# Values estimated by a neural network (not first-principles results)

| crystal | space group | method | distance to the next conduction band of its spin [eV] |
|---|---|---|---|
| MnHgMoF8 | I-4 | ML-r²SCAN+U | 1.16 |
| AcNpMo2O8 | I-4 | ML-r²SCAN+U | 0.11 |